Rough figures, taken from calculations and perturbed at random

With approximate HSE06, we obtain for substitutional Ba on the Hf sublattice next to Ca on the Hf site in monoclinic HfO2 (remark: the host may rearrange around Ba_Hf–Ca_Hf(-2); the host may rearrange around Ba_Hf(0)) a binding energy of the -2 complex of 0.7 eV. With approximate HSE06, we obtain for C at a site normally held by O next to the Mg_Si substitutional defect in alpha-quartz SiO2 (remark: C_O–Mg_Si(+2) has rearranged away from the named sites; C_O–Mg_Si(+2) may not be converged; the host may rearrange around Mg_Si(0)) a binding energy (attraction positive) for C_O(+2) + Mg_Si(0) → C_O–Mg_Si(+2) of 8.81 eV.